Estimates from a network trained on simulations for known or invented materials (not first-principles results).

SrIn₂HfF₈ (space group P2/m); ML-r²SCAN shifted to the HSE06 gap; 589 nm absorption coefficient due to k-conserving transitions 0.0 per μm
K₂BaMg₂H₈ (space group I4/m); ML-r²SCAN shifted to the HSE06 gap; 589 nm absorption coefficient due to k-conserving transitions 0.0 per μm
KNa₇Sc₆Fe₂O₁₆ (space group Cc); ML-r²SCAN+U shifted to the HSE06 gap; 589 nm absorption coefficient due to k-conserving transitions 0.0 per μm
NaCoInF6 (space group P42nm); ML-r²SCAN+U shifted to the HSE06 gap; 589 nm absorption coefficient due to k-conserving transitions 0.0 per μm
GeAs₂P₄S₇ (space group Pmn2₁); ML-r²SCAN+rVV10 shifted to the HSE06 gap; 589 nm absorption coefficient due to k-conserving transitions 0.0 per μm
Rb₂PO₃F (dirubidium monofluorophosphate) (space group Pnma); ML-r²SCAN shifted to the HSE06 gap; 589 nm absorption coefficient due to k-conserving transitions 0.0 per μm
Mg₅Ca₃Te₈ (space group R-3m); ML-r²SCAN+rVV10 shifted to the HSE06 gap; 589 nm absorption coefficient due to k-conserving transitions 0.0 per μm
BV2O4 (space group R3m); ML-r²SCAN+U shifted to the HSE06 gap; 589 nm absorption coefficient due to k-conserving transitions 10.9 per μm